| compound | space group | functional | remark | result |
|---|---|---|---|---|
| Co2GeO6 | P-6 | ML-r2SCAN+U+rVV10 | - | mean electron mass 5.1 m_e |
| interface of YInO3 with LaScO3, strained to K0.5Ag0.5NbO3 (001) | - | an ML model of a dielectric-dependent hybrid with spin–orbit coupling | this method failed a lab check | electron barrier from the first layer into the second 1.23 eV |
| CuBi | P6_3/mmc | ML-r²SCAN | - | plasma energy in r2SCAN 7.84 eV |
| Sr8Ta14WIrO48 | P312 | ML-r2SCAN, with HSE06's ε∞ | - | static permittivity 18.1 |
| ZnTe(100) (F-43m) with an AgBr(111) (Fm-3m) overlayer | - | ML-r2SCAN+rVV10 with HSE06 band edges | - | valence offset (film less substrate) -0.82 eV |
| Sc2GeTe(11-20) | R-3m | ML-RPBE | - | adsorption energy of COOH by RPBE -0.95 eV |
| Mg3ScU3N9 | Pca2_1 | ML-r²SCAN | - | electronic permittivity 8.8 |
| Ti0.59Ta0.3Nb0.11O2.21 glass | - | ML-r2SCAN+rVV10 | a learned potential made the glass | formation energy -3.15 eV/atom |